{"formula": "Ge0.51Se0.27Si0.22 glass", "xc": "ML-r²SCAN with HSE06's shift", "remark": "a learned potential made the glass; this method failed a lab check", "estimated Tauc gap [eV]": 0.8}
{"formula": "Sc2Cu3Si2Pd3", "sg": "Cmce", "case": "(011) surface", "xc": "ML-r²SCAN+rVV10", "surface energy [J/m2]": 1.8}
{"formula": "Al2NiSc6 (10-10) surface", "sg": "P-62m, no. 189", "xc": "ML-DFT-r2SCAN", "work function [eV]": 3.5}
{"formula": "Al3NaP2Se2 (114) surface", "sg": "P-4m2, no. 115", "case": "from the bulk band edges", "xc": "ML-r²SCAN+rVV10", "ionization energy [eV]": 5.5}
{"formula": "I4/m Ga2Te5(100) on P4/mmm K2PtCl4(201)", "xc": "ML-r²SCAN+rVV10 with HSE06 band edges", "valence offset (film less substrate) [eV]": 0.5}
{"formula": "ZnTeSe2", "sg": "C2/m", "case": "(100) surface", "xc": "ML-r²SCAN+rVV10", "ionization energy [eV]": 5.1}
{"formula": "USc5C5", "sg": "C2/m", "xc": "ML-DFT-PBEsol", "phonon-limited resistivity at 300 K [μΩ cm]": 72}
{"formula": "S0.47Sb0.34Te0.19 glass", "xc": "ML-r²SCAN+rVV10", "remark": "a learned potential made the glass", "Young's modulus [GPa]": 20}